Learned estimates of DFT results for known or invented materials:

compound; space group; case; theory; γ_surf [J m-2]
(110)-oriented cubic V7Si surface; Im-3m, No. 229; -; ML-r²SCAN; 2.61
(010)-oriented monoclinic Mg2NiNb2O8 surface; C2/c, No. 15; -; ML-r2SCAN+U; 1.12
(321)-oriented tetragonal Cr4MoSb2Si surface; I4/mcm, No. 140; -; ML-r²SCAN; 1.15
(011)-oriented orthorhombic Ti3PtO8 surface; C222, No. 21; -; ML-r²SCAN; 1.00
Y3Si5; Fdd2; (101) surface; ML-r²SCAN; 1.04
(3-1-21)-oriented rhombohedral Ca8In3Bi3 surface; R3, No. 146; -; ML-r2SCAN+rVV10; 0.74
(331)-oriented cubic Ca19In8N7 surface; Fm-3m, No. 225; -; ML-r²SCAN; 0.86
(11-23)-oriented MgZn2-type W2Ni3Si surface; -; -; ML-r²SCAN; 3.08
(101)-oriented tetragonal Hf4Zr3SiO16 surface; I-4m2, No. 119; -; ML-r²SCAN; 1.49
(331)-oriented cubic ScZrPGa surface; F-43m, No. 216; -; ML-r²SCAN; 1.10
(100)-oriented monoclinic Mg7Zn2P25Au9 surface; P21/m, No. 11; -; ML-r²SCAN; 0.73
(110)-oriented tetragonal Al4GeAs2Se surface; I-4, No. 82; -; ML-r2SCAN+rVV10; 0.96
(10-10)-oriented hexagonal Ti2FeGa3 surface; P63/mmc, No. 194; -; ML-r²SCAN; 1.55
(001)-oriented monoclinic NdZr8O6 surface; C2/m, No. 12; -; ML-r²SCAN; 1.42
Ti4CoLi2; R-3m; (10-14) surface; ML-r²SCAN; 1.35
(31-2)-oriented monoclinic AgCdInSe3 surface; Cm, No. 8; -; ML-r²SCAN; 0.36
(10-11)-oriented rhombohedral Er3Cu3Si12Ni17 surface; R3m, No. 160; -; ML-r²SCAN; 1.71
(110)-oriented orthorhombic Pt4ZrAs3 surface; Pmn21, No. 31; -; ML-GGA-PBEsol; 0.89
(012)-oriented monoclinic CaV2O6 surface; P21/c, No. 14; -; ML-r²SCAN; 0.55
(211)-oriented cubic Gd2RuO6 surface; Fm-3m, No. 225; -; ML-r²SCAN; 0.73
(10-1)-oriented monoclinic Nd3Te5 surface; P21/c, No. 14; -; ML-r²SCAN; 0.45
NaCdAs; P63/mmc; (10-11) surface; ML-r²SCAN; 0.46
(11-20)-oriented hexagonal NaCoOSe surface; P63mc, No. 186; -; ML-r2SCAN+rVV10; 0.79
Al4GeP3; P-4m2; (114) surface; ML-GGA-PBEsol; 0.89